Estimates for ideal, clean interfaces

TiN (001)/MgAl2O4 (001) | ML-predicted r²SCAN+rVV10 (remark: this method failed a lab check: a work of adhesion's change between two substrates) | interfacial work of separation: 2.21 J/m²
Fm-3m PbSe (110)/F-43m TmNiSb (110) interface | ML-predicted r²SCAN+rVV10 | interfacial work of separation: 1.9 J/m²
CuPd (110)/NbO (110) | ML-predicted r²SCAN+rVV10 (remark: this method has passed no lab check, and failed one on pairs that react) | interfacial work of separation: 3.09 J/m²
R-3m NaInS2(10-14) on P-43m Cu3VSe4(100) | ML-predicted r²SCAN+rVV10 | interfacial work of separation: 0.79 J/m²